- Ba2O(SeO4) (space group C2/m): ML-r2SCAN vibrational part of the static dielectric constant 6.7
- ZrZn2 (space group P6/mmm): ML-r2SCAN phonon contribution to the Helmholtz free energy (T = 50 K) 28.4 meV atom⁻¹
- Ca2ZnSi2Bi4Rh3 (space group Pmn2_1): ML-r²SCAN+rVV10 B/G 2.69
- francium bromide (space group Fm-3m): ML-r2SCAN E(VB) − E(VB−1) 0.000 eV